Estimated by a model fitted to DFT

[estimated r2SCAN+rVV10] I4/m Ti4O5(100) on C2/m Ni3Sn4(20-1): ideal work of separation (W_sep) = 2.26 J m⁻²
[estimated r2SCAN+rVV10] rhombohedral TlBiTe2 (0001)/trigonal HfSe2 (0001): ideal work of separation (W_sep) = 0.27 J m⁻²